Q: What does ML-DFT (r2SCAN) give for a neutral missing carbon atom (v_{C}) in monoclinic Fe₂Th₂Ge₂C (No. 12) (C-rich)?
A: The defect formation enthalpy ΔHf is 1.7 eV.

Task: estimate the ML-DFT (r2SCAN) result for a neutral missing oxygen atom (v_{O}) in triclinic C₁₀H₂₀N₂O₂ (No. 2) (O-rich).
Answer: defect formation enthalpy ΔHf 3.2 eV

Task: estimate the ML-DFT (r2SCAN) result for a neutral missing germanium atom (v_{Ge}) in cubic Hf₂InGe₁₅ (hafnium indium germanide) (No. 216) (Ge-rich).
Answer: defect formation enthalpy ΔHf 0.9 eV

Q: What does ML-DFT (r2SCAN) give for a neutral O vacancy in CoV2O5 (R3m) (O-rich)?
A: The defect formation enthalpy ΔHf is 4.1 eV.

Q: What does ML-DFT (PBEsol) give for a neutral B vacancy in Al2SiB2 (P3m1) (B-rich)?
A: The defect formation enthalpy ΔHf is 2.0 eV.

Q: What does ML-DFT (r2SCAN) give for a neutral missing oxygen atom (v_{O}) in triclinic Lu₂MgHgO₅ (lutetium magnesium mercury oxide) (No. 1) (O-rich)?
A: The defect formation enthalpy ΔHf is 2.6 eV.

Q: What does ML-DFT (r2SCAN) give for a neutral Cr vacancy in CrS4 (C2/c) (Cr-rich)?
A: The defect formation enthalpy ΔHf is 3.5 eV.

Q: What does ML-DFT (r2SCAN) give for a neutral missing zinc atom (v_{Zn}) in orthorhombic intermetallic La₃Au₃Zn (No. 44) (Zn-rich)?
A: The defect formation enthalpy ΔHf is 0.8 eV.

Task: estimate the ML-DFT (r2SCAN) result for a neutral missing oxygen atom (v_{O}) in monoclinic Ta₂MoO₆ (tantalum molybdenum oxide) (No. 10) (O-rich).
Answer: defect formation enthalpy ΔHf 5.6 eV

Task: estimate the ML-r2SCAN+U result for a neutral missing zinc atom (v_{Zn}) in monoclinic Sc₂ZnGeO₆ (No. 11) (Zn-rich).
Answer: defect formation enthalpy ΔHf 6.1 eV

Q: What does ML-DFT (r2SCAN) give for a neutral missing lanthanum atom (v_{La}) in monoclinic intermetallic La₃CuSn₃ (No. 12) (La-rich)?
A: The defect formation enthalpy ΔHf is 3.0 eV.

Q: What does ML-r2SCANh give for a neutral missing nitrogen atom (v_{N}) in orthorhombic GaMo₂PN₄ (No. 31) (N-rich)?
A: The defect formation enthalpy ΔHf is 2.1 eV.